Neural-network predictions (not first-principles results):

[ML-r²SCAN] V(AsO3)(O2) (Cc): K0 = 33.1 GPa
[ML-r2SCAN+rVV10] tetragonal Rb2HgO2(001) deposited on orthorhombic Rb2PtS2(011) (remark: this method failed a lab check): work of separation W_sep = 0.43 J/m²
[ML-r²SCAN] Cs4P2S6·4H2O (Pnnm): formation energy = -1.07 eV per atom
[ML-r2SCAN+rVV10 with HSE06 band edges] K2Hf(PO4)2 (P-3), P vacancy, in the growth that favours it most (remark: further charges may be stable): formation energy with the Fermi level at midgap = 5.27 eV
[ML-r2SCAN with HSE06 band edges] film of Ag3Sb on Ge(111) (remark: this method failed a lab check): electron Schottky barrier = 0.64 eV
[ML-r²SCAN] tetragonal ordered Al0.8Ga0.2N (I-4, tetragonal), (120) slab: ionization energy = 5.74 eV
[ML-r²SCAN] crystalline Zr3NbC4/a-HfSiO4 stack, with 7 O/nm² at the interface (remark: a learned potential made the glass): unrelaxed Wad = 1.41 J/m²
[an ML model of a dielectric-dependent hybrid+SOC] Ba0.5Sr0.5TiO3/Sr0.5Ca0.5ZrO3 interface on Ba0.5Pb0.5TiO3(001) (remark: this method failed a lab check): conduction band offset (Sr0.5Ca0.5ZrO3 relative to Ba0.5Sr0.5TiO3) = 1.92 eV
[an ML model of a dielectric-dependent hybrid+SOC] β-Ga2O3/β-Al0.25In0.5Ga1.25O3 interface on β-Al0.25In0.25Ga1.5O3(−201) (remark: this method failed a lab check): valence band offset (β-Ga2O3 relative to β-Al0.25In0.5Ga1.25O3) = -0.31 eV
[ML-r²SCAN] Tl3ScO3 (P63/m), (10-11) surface: ionization energy = 4.59 eV
[ML-r²SCAN] Ti3N4 (Fd-3m): shear modulus = 133 GPa
[ML-r²SCAN] monoclinic Y2AgS4 (P2_1/m, monoclinic): estimated bandgap = 0.00 eV